Learned estimates of DFT results (not calculations)

amorphous Zr0.6Ca0.4O1.6 on monolayer MoSe2 | ML-r2SCAN with hybrid band edges (remark: a learned potential made the glass; this method failed a lab check) | conduction band lineup (insulator measured from the semiconductor): 2.65 eV
tetragonal sodium orthovanadate (110) [I4̄2m, No. 121], from the bulk band edges | ML-HSE06 hybrid DFT | VBM depth below vacuum: 6.31 eV
amorphous Zr49La36Ti8Si7 oxide | ML-r2SCAN meta-GGA (remark: a learned potential made the glass) | static dielectric constant ε_0: 22.7
monoclinic MgSnF₄ (110) [C2/m, No. 12] | ML-r2SCAN meta-GGA | E_surf: 0.29 J/m2
Ba₀.₅₃Pb₀.₃₆Bi₀.₁₁O₁.₀₅₅ glass | ML-r2SCAN+rVV10 (remark: a learned potential made the glass) | mass density ρ_m: 6.76 g/cm^3
monoclinic FeTiB₂O₆ [C2/c, No. 15] | ML-r2SCAN+U | hole effective mass m_p*: 22.5 m0
tetragonal lead molybdate (112) [I4₁/a, No. 88] | ML-r2SCAN+U | E_surf: 0.36 J/m2
amorphous SiO₂/HfO₂ gate stack with 50% Ag–50% Te oxide dipole layer | ML-r2SCAN meta-GGA (remark: a learned potential made the glass; this method failed a lab check; the HfO2 is largely crystalline) | threshold voltage shift: -0.912 V
In0.5Ga0.5As/In0.875Al0.125P on In0.125Al0.875As(001) | ML-HSE06 + spin-orbit coupling (remark: this method failed a lab check) | conduction band lineup (second layer measured from the first layer): 0.40 eV
hexagonal Cu₂RuAl₃ [P6₃/mmc, No. 194], Al and Ru on each other's sites, charge: 0 | ML-r2SCAN meta-GGA | formation energy of a pair of neighbouring anti-site defects: 1.53 eV
hexagonal vanadium diboride [P6/mmm, No. 191], migration of the B vacancy, path: the easiest | ML-r2SCAN on a learned potential's paths | migration barrier: 1.07 eV
hexagonal Y₂Pt₇Ga₁₂ [P6̄, No. 174] | ML-r2SCAN meta-GGA | predicted energy band gap: 0.00 eV